Surrogate-model predictions

P4/mmm TaRu(101) on Cc Ga2Se3(010) by ML-predicted r²SCAN+rVV10 (remark: this method failed a lab check: work of separation) → work of separation 2.15 J/m²